Estimates, from a fitted model

Columns: ML-estimated thermal conductivity [W/m·K]; ML-estimated volume per atom [Å³ per atom]
CdNi₂Sb, 33.9 15.6
O₇Pb₂Y₂, 1.76 13.6
LiY0.94Lu0.06F4, 5.2 11.9
Nd₀.₀₁In₀.₉₉VO₄, 6.9 13.4
Zn₀.₈Be₀.₂Se, 5.0 21
CaPrFeO₄, 4.01 12.8
SmCd₃As₃, 1.95 25
Fe₂SI₂ (No. 166), 1.65 26